A fitted model's guesses for real and hypothetical materials (not simulated directly):

W3Os (Fm-3m), (331) surface
functional: ML-r2SCAN
workfunction: 4.65 eV

hexagonal Mg2Sn(11-24) slab (P63/mmc, No. 194)
functional: ML-r2SCAN
workfunction: 3.88 eV

hexagonal Ba4CaBi13Au5(10-10) slab (P63/m, No. 176)
functional: ML-r2SCAN
workfunction: 3.63 eV

orthorhombic LaAl8InSnMo3(0 1 0) slab (Cmcm, No. 63)
functional: ML-PBEsol
workfunction: 3.88 eV